Machine-learning estimates, not calculations

Q: What does ML-predicted HSE06 give for the first-neighbour pair formed by Li occupying one Si site and the Ca-on-Si substitution in α-quartz SiO2 (P3221)?
A: The binding energy (positive if they attract) (between neutral defects) is 4.09 eV.

Q: What does ML-estimated HSE06 give for a complex of the Fe_i defect and an extra Fe atom between lattice sites at nearest-neighbour separation in silicon?
A: The fixed-charge binding energy (q = +1) is 0.34 eV.

Q: What does ML-HSE06 hybrid DFT give for a defect pair of a vanadium interstitial defect and a hafnium-site vacancy in baddeleyite-type hafnium dioxide?
A: The E$_{bind}$ (energy cost of separating the pair) for $\mathrm{V_{Hf}}$[-4] + $\mathrm{vanadium_{i}}$[0] ⇌ ($\mathrm{V_{Hf}}$-$\mathrm{vanadium_{i}}$)[-4] is 1.72 eV.

Task: estimate the ML-predicted HSE06 result for the B_Si-Cl_C pair in beta-SiC.
Answer: complex binding energy, B_Si(-1) + Cl_C(+1) → B_Si–Cl_C(0) 2.2 eV

Q: What does ML-estimated HSE06 give for a complex of Ag at an Al site and F substituting for O in α-Al2O3?
A: The stabilization energy of the pair in Ag_Al(-2) + F_O(+1) → Ag_Al–F_O(-1) is 1.53 eV.

Q: What does ML-HSE06 give for In in place of one Ga atom next to an O interstitial in wurtzite GaN?
A: The binding energy (positive if they attract) (In_Ga(0) + O_i(+1) → In_Ga–O_i(+1)) is -0.1 eV.

Task: estimate the ML-HSE06 result for the S_O-Si_In pair in bixbyite In2O3.
Answer: association energy for S_O(+4) + Si_In(+1) → S_O–Si_In(+5) 0.49 eV

Q: What does surrogate HSE06 give for Na on Ge's site next to Ta on Ge's site in alpha-quartz GeO2 (P3121)?
A: The pair binding energy for a Fermi level at the host's own trapped hole's level is -0.18 eV.

Task: estimate the ML-estimated HSE06 result for a nearest-neighbor pair of iron on the gallium site and a Ba_Ga substitution in beta-Ga2O3.
Answer: binding energy when E_F lies at the conduction band's bottom -0.28 eV

Q: What does ML-HSE06 give for Na on Zr's site next to Sn on Zr's site in monoclinic ZrO2?
A: The complex binding energy, Na_Zr(-3) + Sn_Zr(-2) → Na_Zr–Sn_Zr(-5) is -0.8 eV.